# Approximate values from a learned model for materials that may not exist

| compound | symmetry | method | remark | predicted offset of the absorption onset above the band gap [eV] |
|---|---|---|---|---|
| HfO4SnTl2 | #10 | ML-r²SCAN+rVV10 shifted to the HSE06 gap | - | 0.780 |
| SmTmNi2Sb2 | R3c | ML-r²SCAN shifted to the HSE06 gap | 4f levels left out | 0.846 |
| Cl6CuNaTl2 | #225 | ML-r²SCAN+rVV10 shifted to the HSE06 gap | - | 0.107 |
| ScMoF6 | Fm-3m | ML-r²SCAN+U shifted to the HSE06 gap | - | 0.415 |